Surrogate-model predictions

4H-SiC, substitutional magnesium on the silicon site neighboring substitutional tellurium on the carbon site by surrogate HSE => pair binding energy for Mg_{Si}²⁻ + Te_{C}²⁺ → (Mg_{Si}–Te_{C})⁰ (positive means attraction) 2.63 eV
alpha-Al₂O₃ (R3̄c), substitutional lanthanum on the aluminum site neighboring substitutional sulfur on the oxygen site by ML-predicted HSE => pair binding energy for La_{Al}⁰ + S_{O}⁺ → (La_{Al}–S_{O})⁺ (positive means attraction) 0.84 eV
w-AlN, substitutional potassium on the aluminum site neighboring substitutional silicon on the aluminum site by estimated HSE => pair binding energy for neutral defects (positive means attraction) 5.02 eV
Si-I, interstitial cobalt neighboring interstitial iron by estimated HSE => pair binding energy for Coᵢ⁺ + Feᵢ⁺ → (Coᵢ–Feᵢ)²⁺ (positive means attraction) -0.18 eV